Estimated by a model fitted to DFT

compound & method & work of separation [J m⁻²] \\
\hline
rhombohedral KNdS$_{2}$(0001)/rhombohedral KLaTe$_{2}$(0001) & ML-r2SCAN+rVV10 & 0.77 \\
orthorhombic BiTi$_{8}$O$_{7}$(010)/hexagonal WC(10$\bar{1}$1) & ML-r2SCAN+rVV10 & 3.43 \\
trigonal CdAs$_{2}$O$_{6}$(10$\bar{1}$0)/cubic SrS(100) & ML-r2SCAN+rVV10 & 0.89 \\
P63/mmc InGaO3(11-20) on Cmcm SnSe(010) & ML-r2SCAN+rVV10 & 0.98 \\